ML-r2SCAN+rVV10 with HSE06 band edges gives the Ag2GeO3(010)/RbPrSe2(0001) heterojunction (remark: 4f levels left out) a conduction offset (film less substrate) of -2.16 eV.
ML-r2SCAN+rVV10 with HSE06 band edges predicts that the BaZrO3(110)/AlAs(110) heterojunction has a conduction offset (film less substrate) of -0.69 eV.
ML-r2SCAN+rVV10 with HSE06 band edges gives P42/mnm FeF2(110) on F-43m InP(110) a conduction offset (film less substrate) of 1.84 eV.
ML-r2SCAN+rVV10 with HSE06 band edges gives the GeS(100)/In2S3(001) heterojunction a conduction offset (film less substrate) of 1.01 eV.